These calculated values have been blurred a little, so none is exact

approximate HSE06 gives La occupying one Zr site as a nearest neighbour of substitutional Ga on the Zr site in monoclinic ZrO2 (remark: the host may rearrange around Ga_Zr–La_Zr(0)) a 0/-2 level, VBM-referenced of 1.34 eV.

approximate HSE06 gives zinc in place of one gallium atom beside gallium replacing an arsenic atom in zinc-blende GaAs a ε(0/-1) referenced to the valence band edge of -0.1 eV.

approximate HSE06 predicts that a nearest-neighbor pair of a F vacancy and the F vacancy in fluorite CaF2 has a location of ε(+2/+1) above the valence band edge of 6.73 eV.

approximate HSE06 predicts that substitutional F on the O sublattice next to N on the O site in bixbyite Sc2O3 (remark: the host may rearrange around F_O–N_O(+5)) has a ε(+5/+3) above the valence band maximum of 0.88 eV.

approximate HSE06 predicts that a complex of a missing Cd atom and a Cd vacancy in zinc-blende CdTe (remark: v_Cd–v_Cd can rearrange into a lower defect) has a -2/-3 level relative to the VBM of 1.18 eV.

approximate HSE06 gives a nearest-neighbor pair of substitutional P on the Si sublattice and F in place of one O atom in ZrSiO4 (I41/amd) a +2/0 level, VBM-referenced of 3.28 eV.

approximate HSE06 predicts that a vacancy on the Ge sublattice next to H at an interstitial site in quartz-type GeO2 (remark: v_Ge–H_i can rearrange into a lower defect) has a position of the 0/-1 level above the VBM of 3.07 eV.

approximate HSE06 predicts that the S-on-C substitution adjacent to an extra C atom between lattice sites in diamond (remark: the host may rearrange around S_C–C_i(0); the host may rearrange around S_C–C_i(-1)) has a ε(0/-1) above the valence band maximum of 4.22 eV.

approximate HSE06 gives Cl on S's site next to Cl on S's site in bulk 2H-WS2 a 0/-1 charge-state transition energy above the VBM of 1.28 eV.

approximate HSE06 gives the F_C-V_C pair in 4H-SiC a thermodynamic +2/+1 level above the valence band of 1.43 eV.

approximate HSE06 predicts that the N_O-Zn_Ga complex in β-Ga2O3 (remark: N_O–Zn_Ga(+1) is lower with its parts further apart; N_O–Zn_Ga(+1) has rearranged away from the named sites; the host may rearrange around N_O–Zn_Ga(+1)) has a +1/0 charge-state transition energy above the VBM of 1.76 eV.

approximate HSE06 gives La on Al's site next to Zr on Al's site in α-Al2O3 a +3/+2 charge-state transition energy above the VBM of -0.03 eV.

approximate HSE06 predicts that substitutional zirconium on the silicon sublattice beside gallium at a silicon site in α-quartz SiO2 has an energy of the 0/-1 transition above the valence band top of 1.7 eV.